A fitted model's guesses for known or invented materials (not calculations)

Pb3Mn on amorphous SiO2 | ML-r²SCAN (remark: a learned potential made the glass) | rigid work of separation 0.0 J/m²